Estimates for ideal, clean interfaces

ML-estimated r²SCAN+rVV10 gives P4/mmm TiAl(101) on Pm-3m LaSn3(100) a work of interfacial separation of 2.3 J/m^2.
ML-estimated r²SCAN+rVV10 predicts that P-4m2 Si3Ge(110) [diamond structure (100)] on F-43m GaP(100) has a work of interfacial separation of 3.48 J/m^2.